Rough figures, taken from calculations and perturbed at random

1. diamond cubic Si, indium at a silicon site paired with tin on the silicon site: approximate HSE06 charge-neutral pair binding energy -0.47 eV
2. h-BN (space group P63/mmc), Mg at a B site next to N substituting for B: approximate HSE06 defect-pair binding energy for Mg_B(+1) + N_B(+1) → Mg_B–N_B(+2) 1.07 eV
3. wurtzite AlN (space group P63mc), nearest-neighbour configuration of a single Si atom replacing Al and Li substituting for Al: approximate HSE06 binding energy (positive if they attract) (Fermi level at the valence band's top) -0.35 eV
4. zinc-blende InP, P_In substitution beside substitutional N on the P sublattice: approximate HSE06 transition level above valence band (+2/0) 0.45 eV
5. wurtzite BeO, -1 state of Br on interstitial sites: approximate r2SCAN diffusion barrier (in all three dimensions) 2.69 eV
6. beta-Ga2O3, C_O-Mg_Ga pair: approximate HSE06 (remark: the host may rearrange around C_O–Mg_Ga(+1)) transition level above valence band (+1/0) 3.34 eV
7. wurtzite GaN, Li on the Ga site next to substitutional Li on the Ga sublattice: approximate HSE06 (remark: Li_Ga–Li_Ga(-4) may not be converged) transition level for -3/-4 relative to the VBM 2.75 eV
8. Al, vacancy-assisted Cu on Al sites (with V_Al), fcc: approximate r2SCAN migration barrier (in all three dimensions) 0.89 eV
9. polar orthorhombic HfO2, C in place of one O atom next to F replacing an O atom: approximate HSE06 (remark: the host may rearrange around C_O–F_O(+7); C_O–F_O(+7) may not be converged; the host may rearrange around C_O–F_O(+5); C_O–F_O(+5) may not be converged) ε(+7/+5) referenced to the valence band edge 1.99 eV
10. In0.5Ga0.5As, with In and Ga in alternate (001) planes (the real alloy is mostly random), complex of the Si-on-Ga substitution and the V_As defect at nearest-neighbour separation: approximate HSE06 association energy for Si_Ga(+1) + v_As(+1) + e⁻ → Si_Ga–v_As(+1) 0.11 eV
11. α-quartz SiO2, Ga substituting for Si paired with a N atom occupying an O site: approximate HSE06 (remark: the host may rearrange around Ga_Si–N_O(+3); Ga_Si–N_O(+3) may not be converged) binding energy (positive if they attract) (Fermi level at the valence band's top) 3.83 eV
12. zinc-blende GaP (space group F-43m), Si_Ga-V_P complex: approximate HSE06 (remark: Si_Ga–v_P can rearrange into a lower defect; v_P can rearrange into a lower defect) binding energy (positive if they attract) (Si_Ga(+1) + v_P(-2) → Si_Ga–v_P(-1)) 1.33 eV
13. ZnSe (space group F-43m), Al on interstitial sites carrying total charge +1, zinc-blende: approximate r2SCAN kinetic barrier to long-range diffusion (in all three dimensions) 1.02 eV
14. α-Al2O3 (space group R-3c), Fe on Al's site: approximate HSE06 -1/-2 level relative to the VBM 7.44 eV
15. wurtzite ZnO, tin on the zinc site beside silicon at a zinc site: approximate HSE06 equilibrium binding energy at the conduction band's bottom 0.3 eV
16. hexagonal La2O3, Hf_La-Y_La complex: approximate HSE06 (remark: a level of Hf_La(0) may be missing) energy released by the reaction Hf_La(0) + Y_La(0) → Hf_La–Y_La(0) 0.32 eV
17. bulk 2H-MoS2, Sn atom at an interstitial site, q = +2: approximate HSE06 (remark: r2SCAN's barrier changed by -0.30 eV from the smaller supercell to the larger, so it may not be converged in the cell's size) long-range migration barrier (within the (0 0 1) plane) 1.32 eV
18. HfZrO4 (space group Pc), Ti at a site normally held by Hf in the first coordination shell of the Ga_Hf substitutional defect, an ordered alloy: approximate HSE06 (remark: the host may rearrange around Ga_Hf–Ti_Hf(+2); the host may rearrange around Ga_Hf(+1)) binding energy (positive if they attract) (Ga_Hf(+1) + Ti_Hf(+1) → Ga_Hf–Ti_Hf(+2)) 0.24 eV
19. bixbyite In2O3, nearest-neighbour configuration of Zn at a site normally held by In and Al on the In sublattice: approximate HSE06 (remark: the host may rearrange around Al_In–Zn_In(+1)) ε(+1/0) referenced to the valence band edge 0.72 eV
20. zinc-blende AlAs, interstitial Ru atom with charge 0, unpaired electrons: 2: approximate r2SCAN migration barrier (in all three dimensions) 1.69 eV
21. fluorite CaF2, La_Ca-Y_Ca pair: approximate HSE06 (remark: the host may rearrange around La_Ca–Y_Ca(0); the host may rearrange around La_Ca–Y_Ca(-1)) thermodynamic 0/-1 level above the valence band 8.92 eV
22. 2H-WS2 (space group P63/mmc), N substituting for S adjacent to interstitial H: approximate HSE06 binding energy (positive if they attract) (Fermi level at mid-gap) 2.69 eV
23. Ag (space group Fm-3m), vacancy-mediated Mg diffusion, fcc, on Ag's site, paired with a vacancy of Ag: approximate r2SCAN migration barrier (in all three dimensions) 0.87 eV
24. germanium, aluminum atom occupying a germanium site paired with a Bi_Ge substitution: approximate HSE06 charge-neutral pair binding energy 1.51 eV
25. HfSiO4 (space group I41/amd), complex of F substituting for O and interstitial H at nearest-neighbour separation: approximate HSE06 thermodynamic charge transition level (+2/0) from the valence band 4.05 eV
26. monoclinic ZrO2, Hf_Zr-Sc_Zr pair: approximate HSE06 ε(+2/0) referenced to the valence band edge -0.3 eV
27. TiSi2, vacancy-assisted B on Si sites (with V_Si), C54: approximate r2SCAN migration barrier (along [1 1 0]) 1.52 eV
28. CdTe (space group F-43m), Li on Cd moving with a neighbouring V_Cd in charge state -3, zinc-blende: approximate r2SCAN (remark: The guest and the vacancy have formal charges of one sign, so they may repel, and be kept together only by the definition) activation energy for migration (in all three dimensions) 1.15 eV
29. periclase (MgO), Ga substituting for Mg directly beside substitutional Al on the Mg site: approximate HSE06 pair binding energy at total charge 0 0.2 eV
30. 4H-SiC, complex of S substituting for C and vanadium substituting for Si: approximate HSE06 hybrid DFT binding energy (positive if they attract) (S_C(+1) + vanadium_Si(-1) → S_C–vanadium_Si(0)) 1.42 eV
31. zircon (ZrSiO4), fluorine replacing an oxygen atom paired with a silicon vacancy: approximate HSE06 (remark: F_O–v_Si can rearrange into a lower defect; v_Si can rearrange into a lower defect) binding energy (Fermi level at mid-gap) 3.11 eV
32. litharge-type SnO, 1NN complex of K substituting for Sn with a single Y atom replacing Sn: approximate HSE06 binding energy (Fermi level at the conduction band's bottom) 0.43 eV